Output of a DFT surrogate for real and hypothetical materials.

formula & space group & system & functional & ionization potential [eV] \\
\hline
tetragonal Be$_2$Sn$_9$S$_{20}$ & I-42m & (100)-oriented surface & ML-r²SCAN & 6.28 \\
triclinic Bi$_3$Ni$_4$YW$_8$O$_{32}$ & P-1 & (2-11)-oriented surface & ML-r²SCAN & 4.69 \\
RbTaV2O7 & P21/c & (110) surface & ML-r²SCAN+U & 4.40 \\
BeCdSn2P4 & I4/m & (301) surface & ML-r²SCAN & 5.33 \\
Ba2Ge & Fm-3m & (111) surface & ML-r²SCAN & 1.94 \\
Rb16As15I & P3m1 & (10-11) surface & ML-r²SCAN & 2.15 \\
orthorhombic Ca$_3$AlP$_3$ & Pnma & (100)-oriented surface & ML-r²SCAN & 3.49 \\
rhombohedral Zn$_3$ScAlO$_6$ & R3m & (0001)-oriented surface & ML-r²SCAN & 5.84 \\